These calculated values have been blurred a little, so none is exact

{"formula": "quartz (silicon(IV) oxide)", "sg": "P3_221", "case": "O_i–O_i", "xc": "approximate hybrid DFT (HSE06)", "remark": "O_i–O_i(-3) is lower with its parts further apart; O_i–O_i(-3) may not be converged", "(-3/-2) charge transition level above the VBM [eV]": 6.7}